Properties predicted by machine learning for real and hypothetical materials (not simulated directly):

When rhombohedral Y2GeAt2 (R-3m, no. 166) is calculated with ML-HSE06, the high-frequency dielectric constant is 10.
When Li3Np5Cl2O15 (Pban) is calculated with ML-r2SCAN+U and HSE06, the high-frequency dielectric constant is 4.1.
When tetragonal Tl2ThI6 (P42/mnm, no. 136) is calculated with ML-r2SCAN, the clamped-ion permittivity ε∞ computed with the r2SCAN functional is 4.5.
When Ba24Mo7PoO48 (P-1) is calculated with ML-r2SCAN, the clamped-ion permittivity ε∞ computed with the r2SCAN functional is 4.3.
We ran ML-HSE06 on monoclinic Na2Y2Er2SeO10 (P21/c, no. 14) and found that its high-frequency dielectric constant is 3.5.
We ran ML-r2SCAN on monoclinic Sr4Sn5GeO16 (Cm, no. 8) and found that its clamped-ion permittivity ε∞ computed with the r2SCAN functional is 3.4.
We ran ML-r2SCAN and r2SCAN+rVV10 on trigonal Sr3SSe2 (P-3m1, no. 164) and found that its high-frequency dielectric constant is 4.6.
When tetragonal MgGa2S4 (magnesium gallium sulfide) (I-4, no. 82) is calculated with ML-HSE06, the high-frequency dielectric constant is 4.7.
We ran ML-r2SCAN on monoclinic NbIn2IO8 (P2/c, no. 13) and found that its clamped-ion permittivity ε∞ computed with the r2SCAN functional is 5.1.
When triclinic BaAlO2(O2) (P-1, no. 2) is calculated with ML-r2SCAN, the clamped-ion permittivity ε∞ computed with the r2SCAN functional is 2.9.
When LuVCuPdF10 (C2/c) is calculated with ML-r2SCAN, the clamped-ion permittivity ε∞ computed with the r2SCAN functional is 3.0.
We ran ML-r2SCAN on monoclinic NaZnPO4 (sodium zinc orthophosphate) (P21, no. 4) and found that its high-frequency dielectric constant is 2.5.
We ran ML-HSE06, on the structure from r2SCAN+U on monoclinic Ba3SrMn2Mo2O12 (Cc, no. 9) and found that its high-frequency dielectric constant is 4.9.
We ran ML-r2SCAN+rVV10 and HSE06 on cubic Ra4Ba4PtHf7O24 (P-43m, no. 215) and found that its high-frequency dielectric constant is 4.4.
We ran ML-HSE06 on orthorhombic Sr4La2BiO9 (Pmmn, no. 59) and found that its high-frequency dielectric constant is 3.8.
When Na3Be6Al(PO4)6 (R-3c) is calculated with ML-HSE06, on the structure from r2SCAN, the optical dielectric constant ε∞ calculated with HSE06 is 2.4.